Bear in mind that Bi3AlO6 has an ML-estimated band gap of 3.1 eV.

Bear in mind that SrNb2As2O11 has an ML-estimated band gap of 4.1 eV.